Estimates, from a fitted model

Table. ML-estimated volume per atom [Å³].
NaCaGeHO4 12.54
rhenium osmium oxide (Re0.99Os0.01O3) 13.14
SmAlP2 21.3
Rb-Sn compound Rb4Sn9 38.2
Cu3Mo2C4N2O10F12 13.45
Sr-Sn-Ir compound SrSnIr (Pnma, No. 62) 23.5
Bi3W(FO2)3 13.89
erbium gold oxide (Er3Au5O12) 12.72
scandium cobalt niobium oxide (Sc0.98Co0.02NbO4) 11.63
Sr3Si2In6O16 (P-1, No. 2) 13.37
Ag2MoP2S8 21.3
Cs3Tl3Hg2P6O20 17.52
Er7Sc2Au2 26.6
SeCoPO6 12.31
Sc4VBWO13 11.50
neodymium cobalt silicide (NdCoSi3) 16.31
Rb2Hg3H2Br8O 28.7
Ho2TeH4Cl2O6 13.44
K2As2WO9 15.71
calcium phosphide (Ca5P4) 23.6
H4PbC2IO3F 13.72
CaCl3H5O4P5 16.96
molybdenum oxide (Mo3O2) 12.02
LiIn2S3I 25.8
O57Pt4Sr17Yb16Zn8 13.32
TaH6SeC2Cl5 17.06
Ca-Zn compound Ca3Zn2 30.3
BaSe2O3 19.34
BaZrSi2O7 13.98
calcium lanthanum hafnium oxide (Ca6La2Hf4O17) (P63/mmc, No. 194) 14.03
AgLi2PO4 11.08
praseodymium iridium cobalt oxide (Pr2IrCoO6) 12.18